ZnZrTa2O8 [P2], Al on Zr's site, in the growth that favours it most
functional: ML-r2SCAN with HSE06 band edges
remark: further charges may be stable
formation energy with the Fermi level at midgap: 0.5 eV

monoclinic Hg2MgSe3 [Cc], Hg vacancy, in the growth regime where the defect forms most readily
functional: ML-r2SCAN with HSE06 band edges
remark: further charges may be stable
formation energy with the Fermi level at midgap: 1.6 eV

orthorhombic Lu2O5Ti [Cmcm], H in an interstitial position
functional: an ML model of the study of a defect (r2SCAN, against HSE06's band edges, with one trapped carrier's self-interaction removed)
remark: further charges may be stable
energy of formation of the defect with the Fermi energy at the gap centre, in the growth limit that favours it: 0.2 eV

tetragonal Ga2SiTe [I-42d], Te-on-Si antisite, in the growth regime where the defect forms most readily
functional: ML-r2SCAN+rVV10 with HSE06 band edges
remark: further charges may be stable
formation energy with the Fermi level at midgap: 1.3 eV

orthorhombic germanium dioxide [Pca2_1], Sb in an interstitial position
functional: an ML model of the study of a defect (r2SCAN, against HSE06's band edges)
remark: further charges may be stable
energy of formation of the defect with the Fermi energy at the gap centre, in the growth limit that favours it: 2.4 eV

tetragonal AgKO [I4/mmm], K self-interstitial, in the growth regime where the defect forms most readily
functional: ML-r2SCAN+rVV10 with HSE06 band edges
remark: further charges may be stable
formation energy with the Fermi level at midgap: 1.2 eV

orthorhombic BaN2O2Si2 [Pbcn], K-for-Ba substitution, in the growth regime where the defect forms most readily
functional: ML-r2SCAN with HSE06 band edges
remark: further charges may be stable
formation energy with the Fermi level at midgap: 0.6 eV

SrSi(PO4)2 [C2/m], interstitial Sr, in the growth that favours it most
functional: ML-r2SCAN with HSE06 band edges
remark: further charges may be stable
formation energy with the Fermi level at midgap: 4.6 eV

tetragonal MgMnSe2 [P-4m2], Mg vacancy, in the growth regime where the defect forms most readily
functional: ML-r2SCAN+rVV10 with HSE06 band edges
remark: further charges may be stable
formation energy with the Fermi level at midgap: 1.4 eV

CdTa2O6 [C2/m], Ni on Ta's site, in the growth that favours it most
functional: ML-r2SCAN with HSE06 band edges
remark: further charges may be stable
formation energy with the Fermi level at midgap: 2.3 eV

monoclinic PSrTe3 [P2_1/c], N-for-P substitution, in the growth regime where the defect forms most readily
functional: ML-r2SCAN+rVV10 with HSE06 band edges
remark: further charges may be stable
formation energy with the Fermi level at midgap: 2.8 eV

orthorhombic S3SnSr [Pnma], N-for-S substitution, in the growth regime where the defect forms most readily
functional: ML-r2SCAN with HSE06 band edges
remark: further charges may be stable
formation energy with the Fermi level at midgap: 3.2 eV

tetragonal Ca2O16Si7 [P-4b2], Ru in an interstitial position
functional: an ML model of the study of a defect (r2SCAN, against HSE06's band edges)
remark: further charges may be stable
energy of formation of the defect with the Fermi energy at the gap centre, in the growth limit that favours it: 4.0 eV

Nd2O3 [Ia-3], interstitial O, in the growth that favours it most
functional: ML-r2SCAN with HSE06 band edges
remark: further charges may be stable
formation energy with the Fermi level at midgap: 0.1 eV

cubic IrSbTe [P2_13], Ir vacancy, in the growth regime where the defect forms most readily
functional: ML-r2SCAN with HSE06 band edges
remark: further charges may be stable
formation energy with the Fermi level at midgap: 2.4 eV

wurtzite-kesterite copper zinc silicon sulfide, Ni-for-Zn substitution, in the growth regime where the defect forms most readily
functional: ML-r2SCAN with HSE06 band edges
remark: further charges may be stable
formation energy with the Fermi level at midgap: 0.1 eV